{"formula": "ZnO/In0.1875Ga0.8125N on Al0.25Ga0.75N(0001)", "xc": "ML-HSE06 with spin–orbit coupling", "remark": "this method failed a lab check", "conduction-band edge of the second layer above that of the first layer [eV]": -0.18}
{"formula": "GaSb/Al0.5In0.5Sb heterostructure (substrate: GaSb(001))", "xc": "ML-HSE06 with spin–orbit coupling", "remark": "this method failed a lab check", "conduction-band edge of the second layer above that of the first layer [eV]": 0.37}
{"formula": "GaAs0.125Sb0.875/Hg0.25Cd0.75S on MgSe0.5Te0.5(001)", "xc": "ML-HSE06 with spin–orbit coupling", "remark": "this method failed a lab check", "conduction-band edge of the second layer above that of the first layer [eV]": -0.57}
{"formula": "In0.125Ga0.875As0.125Sb0.875/In0.125Al0.875As0.0625Sb0.9375 heterostructure (substrate: AlAs(001))", "xc": "ML-HSE06 with spin–orbit coupling", "remark": "this method failed a lab check", "conduction-band edge of the second layer above that of the first layer [eV]": -0.11}
{"formula": "Ge0.875Sn0.125/Si0.71875Ge0.28125 on Si(110)", "xc": "ML-HSE06 with spin–orbit coupling", "remark": "this method failed a lab check", "conduction-band edge of the second layer above that of the first layer [eV]": 0.20}
{"formula": "AlSb0.8125As0.1875/InP heterostructure (substrate: In0.5Ga0.5As(001))", "xc": "ML-HSE06 with spin–orbit coupling", "remark": "this method failed a lab check", "conduction-band edge of the second layer above that of the first layer [eV]": -0.58}
{"formula": "Mg0.625Cd0.375Te/MgTe heterostructure (substrate: CdTe(110))", "xc": "ML-HSE06 with spin–orbit coupling", "remark": "this method failed a lab check", "conduction-band edge of the second layer above that of the first layer [eV]": 0.42}
{"formula": "AlAs/Zn0.4375Mg0.5625S0.9375Te0.0625 on GaAs(110)", "xc": "ML-HSE06 with spin–orbit coupling", "remark": "this method failed a lab check", "conduction-band edge of the second layer above that of the first layer [eV]": -0.01}
{"formula": "Ga0.25Al0.75As/Al0.875In0.125Sb heterostructure (substrate: In0.6875Al0.3125P(001))", "xc": "ML-HSE06 with spin–orbit coupling", "remark": "this method failed a lab check", "conduction-band edge of the second layer above that of the first layer [eV]": -0.08}
{"formula": "In0.25Al0.75As0.1875Sb0.8125/In0.0625Al0.1875Ga0.75As0.25Sb0.75 heterostructure (substrate: InAs(110))", "xc": "ML-HSE06 with spin–orbit coupling", "remark": "this method failed a lab check", "conduction-band edge of the second layer above that of the first layer [eV]": -0.56}
{"formula": "Si0.65625Ge0.21875Sn0.125/Ga0.375Al0.625P heterostructure (substrate: Ge(110))", "xc": "ML-HSE06 with spin–orbit coupling", "remark": "this method failed a lab check", "conduction-band edge of the second layer above that of the first layer [eV]": 0.17}
{"formula": "Zn0.375Mg0.625Se0.625Te0.375/In0.375Al0.625Sb on InP(001)", "xc": "ML-HSE06 with spin–orbit coupling", "remark": "this method failed a lab check", "conduction-band edge of the second layer above that of the first layer [eV]": 0.05}
{"formula": "Ga0.6875In0.3125Sb/Al0.875In0.125Sb heterostructure (substrate: GaSb(110))", "xc": "ML-HSE06 with spin–orbit coupling", "remark": "this method failed a lab check", "conduction-band edge of the second layer above that of the first layer [eV]": 0.46}
{"formula": "AlAs0.0625Sb0.9375/In0.625Ga0.375As0.4375P0.5625 on InAs(001)", "xc": "ML-HSE06 with spin–orbit coupling", "remark": "this method failed a lab check", "conduction-band edge of the second layer above that of the first layer [eV]": -1.07}
{"formula": "GaP0.1875As0.8125/GaP0.4375As0.5625 heterostructure (substrate: GaAs(001))", "xc": "ML-HSE06 with spin–orbit coupling", "remark": "this method failed a lab check", "conduction-band edge of the second layer above that of the first layer [eV]": 0.15}
{"formula": "In0.5625Ga0.4375As/In0.375Al0.5Ga0.125As on InP(110)", "xc": "ML-HSE06 with spin–orbit coupling", "remark": "this method failed a lab check", "conduction-band edge of the second layer above that of the first layer [eV]": 0.48}
{"formula": "Al0.75In0.25N/Zn0.6875Mg0.3125O heterostructure (substrate: GaN(10−10))", "xc": "ML-HSE06 with spin–orbit coupling", "remark": "this method failed a lab check", "conduction-band edge of the second layer above that of the first layer [eV]": -0.02}
{"formula": "Al0.125Ga0.875As/GaAs0.0625P0.9375 on GaAs(001)", "xc": "ML-HSE06 with spin–orbit coupling", "remark": "this method failed a lab check", "conduction-band edge of the second layer above that of the first layer [eV]": -0.03}
{"formula": "AlAs0.3125P0.6875/GaAs on GaAs(001)", "xc": "ML-HSE06 with spin–orbit coupling", "remark": "this method failed a lab check", "conduction-band edge of the second layer above that of the first layer [eV]": 0.23}
{"formula": "Al0.5625Ga0.4375As0.8125P0.1875/ZnSe heterostructure (substrate: MgS0.6875Se0.3125(110))", "xc": "ML-HSE06 with spin–orbit coupling", "remark": "this method failed a lab check", "conduction-band edge of the second layer above that of the first layer [eV]": -0.36}
{"formula": "Ga0.3125Al0.6875As/GaSb0.1875As0.8125 heterostructure (substrate: GaAs(001))", "xc": "ML-HSE06 with spin–orbit coupling", "remark": "this method failed a lab check", "conduction-band edge of the second layer above that of the first layer [eV]": -0.25}
{"formula": "AlSb0.25P0.75/AlP heterostructure (substrate: GaAs(001))", "xc": "ML-HSE06 with spin–orbit coupling", "remark": "this method failed a lab check", "conduction-band edge of the second layer above that of the first layer [eV]": -0.22}
{"formula": "In0.0625Al0.75Ga0.1875As0.75P0.25/In0.125Ga0.875As0.8125P0.1875 heterostructure (substrate: GaAs(001))", "xc": "ML-HSE06 with spin–orbit coupling", "remark": "this method failed a lab check", "conduction-band edge of the second layer above that of the first layer [eV]": -0.18}
{"formula": "In0.6875Al0.3125As/Al0.75Ga0.25As0.75P0.25 on InP(001)", "xc": "ML-HSE06 with spin–orbit coupling", "remark": "this method failed a lab check", "conduction-band edge of the second layer above that of the first layer [eV]": 0.31}
{"formula": "Al0.875In0.125N/Ga0.375Al0.625N heterostructure (substrate: Al0.25Ga0.75N(0001))", "xc": "ML-HSE06 with spin–orbit coupling", "remark": "this method failed a lab check", "conduction-band edge of the second layer above that of the first layer [eV]": 0.14}
{"formula": "In0.1875Al0.5625Ga0.25Sb/In0.125Al0.375Ga0.5As heterostructure (substrate: InP(001))", "xc": "ML-HSE06 with spin–orbit coupling", "remark": "this method failed a lab check", "conduction-band edge of the second layer above that of the first layer [eV]": -0.36}
{"formula": "Si0.1875Ge0.78125Sn0.03125/Ge on Si0.75Ge0.25(110)", "xc": "ML-HSE06 with spin–orbit coupling", "remark": "this method failed a lab check", "conduction-band edge of the second layer above that of the first layer [eV]": 0.08}
{"formula": "In0.5625Al0.4375As0.5Sb0.5/Ga0.25In0.75As heterostructure (substrate: InAs(001))", "xc": "ML-HSE06 with spin–orbit coupling", "remark": "this method failed a lab check", "conduction-band edge of the second layer above that of the first layer [eV]": -0.81}
{"formula": "Al0.3125In0.6875P/Ga0.0625In0.9375As heterostructure (substrate: GaAs(001))", "xc": "ML-HSE06 with spin–orbit coupling", "remark": "this method failed a lab check", "conduction-band edge of the second layer above that of the first layer [eV]": -0.88}
{"formula": "MgSe/ZnTe0.6875Se0.3125 heterostructure (substrate: InP(001))", "xc": "ML-HSE06 with spin–orbit coupling", "remark": "this method failed a lab check", "conduction-band edge of the second layer above that of the first layer [eV]": -0.02}
{"formula": "InP0.5625As0.4375/Al0.625Ga0.375As0.25Sb0.75 heterostructure (substrate: GaAs(001))", "xc": "ML-HSE06 with spin–orbit coupling", "remark": "this method failed a lab check", "conduction-band edge of the second layer above that of the first layer [eV]": 0.49}
{"formula": "Ge0.75Si0.25/Cd0.4375Zn0.5625S heterostructure (substrate: GaP(001))", "xc": "ML-HSE06 with spin–orbit coupling", "remark": "this method failed a lab check", "conduction-band edge of the second layer above that of the first layer [eV]": -0.15}